Estimates, from a fitted model

ML-estimated band gap [electronvolts]
RbCoTe2 = 0.65
Rb1.8K0.2S = 2.72
Ba3Se1.96S0.04O9 = 4.82
PtS0.97Se0.03 = 1.04
B0.96Ga0.04N = 5.66
NaSrCe4PS10 = 2.25
Zn0.98Mn0.02Ga2Se4 = 2.43
BiTe2 = 0.16